Surrogate-model predictions

| crystal | system | method | remark | location of ε(0/-1) above the valence band edge [eV] |
|---|---|---|---|---|
| monoclinic HfO2 | nearest-neighbour configuration of substitutional Nb on the Hf site and substitutional Nb on the Hf site | surrogate HSE06 | shallow levels aren't counted | 4.45 |